ML-r2SCAN predicts that monoclinic FeNiO [P21/m, no. 11] has a crystal binding energy relative to isolated atoms of 4.8 eV atom⁻¹.

ML-r2SCAN predicts that tetragonal Sr2Li2NpO4 [P42/m, no. 84] has a crystal binding energy relative to isolated atoms of 5.2 eV atom⁻¹.

ML-r2SCAN predicts that tetragonal Sc5TiCu4 [P4/mmm, no. 123] has a crystal binding energy relative to isolated atoms of 4.2 eV atom⁻¹.

ML-r2SCAN+rVV10 predicts that tetragonal YTaF8 [P422, no. 89] has a crystal binding energy relative to isolated atoms of 5.9 eV atom⁻¹.

ML-r2SCAN gives orthorhombic Ca2ZrO4 [Pbam, no. 55] a crystal binding energy relative to isolated atoms of 6.5 eV atom⁻¹.

ML-r2SCAN+rVV10 gives orthorhombic Sr2SiO4 [Ama2, no. 40] a crystal binding energy relative to isolated atoms of 6.2 eV atom⁻¹.

ML-r2SCAN+rVV10 predicts that orthorhombic Ag3(AsF6)F2 [C222, no. 21] has a crystal binding energy relative to isolated atoms of 3.3 eV atom⁻¹.

ML-r2SCAN predicts that monoclinic Y4RuRh2 [C2/m, no. 12] has a crystal binding energy relative to isolated atoms of 5.4 eV atom⁻¹.